Values estimated by a neural network for known or invented materials.

an ML model of the study of adsorption in HSE06+D4 (starting from r2SCAN's structures) run on Hf5B6 (Cmmm), (010) surface finished: H* adsorption energy ΔE_ads (hybrid DFT, HSE06+D4) = -1.19 eV
ML-DFT-r2SCAN run on Hf₅N₄Zr (C2/m, no. 12), (100)-oriented surface finished: E_ads(S) from r2SCAN = -3.88 eV
an ML model of the study of adsorption in HSE06+D4 (starting from r2SCAN's structures) run on HfN₂Ta (R3̄m, no. 166), (101̄4)-oriented surface finished: F* adsorption energy ΔE_ads (hybrid DFT, HSE06+D4) = -2.28 eV
ML-DFT-r2SCAN run on La3Pd2In3 (P-62m), (10-10) surface finished: E_ads(S) from r2SCAN = -2.95 eV
ML-DFT-r2SCAN run on CaInNi₂ (P6̄m2, no. 187), (101̄0)-oriented surface finished: E_ads(O) from r2SCAN = -1.34 eV
ML-RPBE run on AsSc₅Te₅ (C2/m, no. 12), (010)-oriented surface finished: ΔE_OOH* (RPBE) = 2.59 eV
an ML model of the study of adsorption in HSE06 (starting from r2SCAN's structures) run on Ho₂NiSi₃ (Fmmm, no. 69), (021)-oriented surface finished: H adsorption energy (HSE06) = -0.62 eV
ML-RPBE run on HfNi₁₀Y (Pmmm, no. 47), (112)-oriented surface finished: RPBE adsorption energy of N = -0.79 eV
ML-RPBE run on Mn₄Pt₁₁ (P1̄, no. 2), (010)-oriented surface finished: RPBE adsorption energy of N = 0.35 eV
an ML model of the study of adsorption in HSE06 (starting from r2SCAN's structures) run on C₉Sr₂Zr₄ (C2/m, no. 12), (001)-oriented surface finished: S adsorption energy (HSE06) = -1.84 eV
ML-RPBE run on MoCoSn2 (Cmcm), (101) surface finished: RPBE adsorption energy of H = -0.46 eV
ML-RPBE run on GeRh₂Y₃ (Immm, no. 71), (121)-oriented surface finished: RPBE adsorption energy of H = -0.64 eV
an ML model of the study of adsorption in HSE06 (starting from r2SCAN's structures) run on Ge₄Hf₂Ti₃ (Pnma, no. 62), (210)-oriented surface finished: ΔE_ads(COOH) at the HSE06 level = -2.36 eV
an ML model of the study of adsorption in HSE06 (starting from r2SCAN's structures) run on Fe₇Sn (I4/mmm, no. 139), (001)-oriented surface finished: O adsorption energy (HSE06) = -0.51 eV
an ML model of the study of adsorption in HSE06+D4 (starting from r2SCAN's structures) run on LiPd2Bi (Fm-3m), (110) surface finished: ΔE_ads(CO) at the HSE06-D4 level = -1.28 eV
ML-RPBE run on Cu₂Se₃Zr (C2/m, no. 12), (311̄)-oriented surface finished: ΔE_CO* (RPBE) = -0.51 eV